Estimates for ideal, clean interfaces

P63/mmc Nb4AlC3(0001) on Ima2 Ca2Ga2O5(110) by ML-estimated r2SCAN+rVV10 (remark: this method failed a lab check: work of separation) → work of separation 1.81 J/m²
Ru2Si (100)/CoAl (100) stack by ML-estimated r2SCAN+rVV10 → work of separation 5.23 J/m²
Ta2B (001)/rhombohedral BaTiO3 (11-20) stack by ML-estimated r2SCAN+rVV10 (remark: this method failed a lab check: work of separation) → work of separation 2.1 J/m²
LuIr2 (111)/rhombohedral LaAlO3 (0001) stack by ML-estimated r2SCAN+rVV10 (remark: this method failed a lab check: work of separation) → work of separation 1.9 J/m²
Ir (001) in contact with rutile-structured TiO2 (101) by ML-estimated r2SCAN+rVV10 (remark: this method failed a lab check: a work of adhesion's change between two substrates) → work of separation 2.06 J/m²
SrMg2Bi2 (0001)/SrIn2P2 (0001) stack by ML-estimated r2SCAN+rVV10 → work of separation 1.07 J/m²
TaN (10-10) (P-6m2)/CoGe2 (110) stack by ML-estimated r2SCAN+rVV10 → work of separation 1.95 J/m²
YbHg (111)/YCo5 (11-21) stack by ML-estimated r2SCAN+rVV10 → work of separation 2.67 J/m²